Estimated by a model fitted to DFT

At the ML-estimated HSE06 level, one In atom in place of a host Hf atom adjacent to the Re_Hf substitutional defect in monoclinic HfO2 in P21/c (remark: shallow levels aren't counted) shows a transition level above valence band (-1/-2) of 5.05 eV.